# Machine-learning estimates (not simulated directly)

Calculations on a Sr_Cs center in Cs4KReO6 (C2/m) with ML-r2SCAN with HSE06 band edges (remark: further charges may be stable) yield a transition level above valence band (+1/0) of 2.98 eV.